| formula | symmetry | system | theory | enthalpy of dissolution of the solute from its elemental form [eV] |
|---|---|---|---|---|
| Ir | Fm-3m, #225 | dilute Ge impurity | ML-DFT (r2SCAN) | 0.46 |
| La | R-3m | dilute Mo solute | ML-r2SCAN+rVV10 | 1.53 |